# Learned estimates of DFT results for real and hypothetical materials (not first-principles results)

| Formula | Symmetry | Theory | Elastic tensor component C66 [GPa] |
|---|---|---|---|
| AlYBaO₄ | C2 | ML-r2SCAN | 51.4 |